Surrogate-model predictions

surrogate r2SCAN gives vacancy-assisted C on O sites (with V_O) in charge state +2 in ZrO2 (P21/c) (monoclinic) an activation energy for migration of 2.25 eV.